Estimates, from a fitted model

# ML-estimated fundamental band gap [eV]; ML-estimated shear modulus [GPa]; ML-estimated volume per atom [Å³]; ML-estimated melting point [K]; ML-estimated thermal conductivity κ [W/(m K)]
Ag2CdGeS3.76Se0.24: 2.17, 17.0, 22.9, 1100, 0.52
SbIrSn: 0.47, 71, 21.6, 1600, 9
Rb2TeBr4.59Cl1.41: 2.11, 7.3, 33.9, 900, 0.44
Cd1 Cs1 Pr1 S3: 3.08, 16.0, 29.4, 1400, 0.9
Er0.7Dy0.3Ni0.96Sb (F-43m): 0.18, 58, 20.6, 1800, 2.9
KBaB4.8Al0.2O9: 4.53, 25.0, 12.44, 1200, 2.6
AlBi0.06As0.94: 1.90, 40.9, 23.2, 1700, 23
K1 S4 Si1 Tl1: 2.62, 9.5, 26.3, 840, 0.77